Machine-learning estimates, not calculations

Within estimated r²SCAN+rVV10, tetragonal Nb3Si2(100) on hexagonal YB2(10-11) is found to have an ideal work of separation (W_sep) of 3.2 J m-2.
Within estimated r²SCAN+rVV10, tetragonal Ca2ZnN2(001) on tetragonal PtS(110) is found to have an ideal work of separation (W_sep) of 1.3 J m-2.
Within estimated r²SCAN+rVV10, I4/mmm TiAl3(001) on P4/mmm TiAl(001) is found to have an ideal work of separation (W_sep) of 4.3 J m-2.
Within estimated r²SCAN+rVV10, cubic Dy2O3(110) on orthorhombic YAlO3(100) is found to have an ideal work of separation (W_sep) of 2.3 J m-2.
cubic Ca(100) on tetragonal OsAl2(110) was studied in estimated r²SCAN+rVV10 (remark: this method failed a lab check: work of separation), where its ideal work of separation (W_sep) equals 2.2 J m-2.
cubic FeRh(100) on tetragonal CuAu(101) was studied in estimated r²SCAN+rVV10, where its ideal work of separation (W_sep) equals 3.4 J m-2.
Within estimated r²SCAN+rVV10, Pm-3m YMg(110) on F-43m GaSb(110) (remark: this method failed a lab check: work of separation) is found to have an ideal work of separation (W_sep) of 1.8 J m-2.
R-3m Th3N4(0001) on Cmcm Ca3VN3(010) was studied in estimated r²SCAN+rVV10, where its ideal work of separation (W_sep) equals 1.1 J m-2.